Estimated by a model fitted to DFT

cubic yttrium sesquioxide, F–C complex (FO–CY) by ML-DFT-HSE06 → binding energy of the complex ((C_{Y}-F_{O}) (q = -3) formed from C_{Y} (q = -3) + F_{O} (q = 0), energy cost of separating the pair) 2.01 eV
hafnon (hafnium(IV) silicate), vacancy–Y complex (VHf–YSi) by ML-estimated DFT-HSE06 → binding energy of the complex ((Y_{Si}-V_{Hf}) (q = -4) formed from Y_{Si} (q = -1) + V_{Hf} (q = -3), energy cost of separating the pair) 0.54 eV
h-BN (P63/mmc), Cl on N's site next to Si on B's site by surrogate DFT-HSE06 → binding energy of the complex ((Cl_{N}-Si_{B}) (q = +3) formed from Cl_{N} (q = +2) + Si_{B} (q = +1), energy cost of separating the pair) -1.67 eV
rutile titanium(IV) oxide, Nb–As complex (NbTi–AsO) by ML-predicted DFT-HSE06 (remark: shallow levels aren't counted) → (0/+2) defect level above the top of the valence band 1.91 eV